Estimates, from a fitted model

ML-estimated high-frequency dielectric constant
LaMn<sub>0.9</sub>Cl<sub>0.1</sub>AsO | 7.9
Cd0.94Zn0.06O | 5.2
LaYbAl<sub>4</sub>Fe<sub>2</sub>S<sub>11</sub> | 6.2
Hf<sub>2</sub>TlInS<sub>6</sub> | 6.6
CsScO<sub>2</sub> | 3.51
LiVSiO<sub>5</sub> | 3.75
Zn0.73Fe0.27S | 5.6
SnTe0.9S0.1 | 39.3
La<sub>3</sub>HoB<sub>6</sub>N<sub>10</sub> | 5.4
H<sub>2</sub>Se | 3.33
Hf<sub>3</sub>Ge<sub>10</sub>Te<sub>14</sub>Se<sub>2</sub> | 26.9
Fe0.55Cu0.45Cr2S4 | 11.5
LaB<sub>5</sub>Cl<sub>2</sub>O<sub>14</sub> | 2.52
K<sub>2.9</sub>Sr<sub>0.1</sub>CdSb<sub>2</sub> | 7.6
Fe<sub>0.8</sub>Cu<sub>0.2</sub>In<sub>2</sub>S<sub>4</sub> | 7.3
Lu4C9N13 | 3.71
Y<sub>3</sub>FeGaSe<sub>7</sub> | 7.1
Cd<sub>2</sub>MnTe<sub>3</sub> | 7.0
Co<sub>0.48</sub>La<sub>2.52</sub>ReO<sub>8</sub> | 5.4
NdY<sub>3</sub>Cu<sub>2</sub>O<sub>8</sub> | 5.6
K<sub>2</sub>In<sub>2</sub>PtI<sub>6</sub>Br<sub>6</sub> | 4.23
Co2S3 | 13.9
Cs<sub>3</sub>Li<sub>5</sub>SiAs<sub>4</sub> | 6.4
Mg0.98Fe0.02O | 2.97